Estimates, from a fitted model

For each compound: ML-estimated band gap [eV]; ML-estimated enthalpy of formation [eV/atom]
Bi2In4O9 2.6 -1.7
SnAs0.85Ge0.15 0.54 -0.10
Rb0.25K0.75Cl 8.2 -2.3
Cs2SeI6 1.3 -0.77
Cs2NaTmI6 4.0 -1.7
RbTbSe4 1.7 -1.3
AgYSe2 1.9 -1.4
Sr3IrRu2O9 0.44 -2.0
Cu0.9Sn0.1AlTe2 1.7 -0.44
MgAg6Pd3SO13 1.5 -0.78
As15S22 2.6 -0.19
Li0.9Zn0.1Ge1.96Ga0.04N3 3.7 -0.49
K2Ni0.5Cd0.5O2 1.8 -1.4
Li2CuBiS3 1.2 -0.8
In0.67Ga0.33NO0.05 1.6 -0.33
La0.8Ti1.2O2.28N0.66 1.3 -3.1